# A fitted model's guesses (not simulated directly)

* Re(0001)/Na$_2$O(111) (antifluorite structure): ML-r2SCAN+rVV10 with HSE06 band edges electron injection barrier 2.60 eV
* Rh(001)/SiC(110) (zinc blende structure): ML-r2SCAN+rVV10 with HSE06 band edges electron injection barrier 0.93 eV